Estimated by a model fitted to DFT

| formula | method | W<sub>sep</sub> [J/m^2] |
|---|---|---|
| cubic GaAs(111)B/rhombohedral NaTmS<sub>2</sub>(0001) | ML-predicted r2SCAN+rVV10 | 0.88 |
| P6/mmm AlB2(10-12) on P4/mmm NbRu(110) | ML-predicted r2SCAN+rVV10 | 4.25 |